# Learned estimates of DFT results for possibly hypothetical materials (not calculations)

* CrMo5 (Cmmm): ML-r²SCAN degree of spin polarisation at the Fermi energy -2 %
* GdO8Zr4 (R-3m): ML-r²SCAN (remark: probably metallic, and in good metals electrons carry most of the heat) amorphous limit of the lattice thermal conductivity 1.3 W m-1 K-1
* CaSc2O4 (100) [Pnma]/CuInSe2 (110) [I-42d] heterojunction: ML-r2SCAN+rVV10 with HSE06 band edges CBO (film relative to the substrate) 2.8 eV
* CsGeNO (Pca2_1): ML-r²SCAN vib. free energy (298 K) 18 meV/atom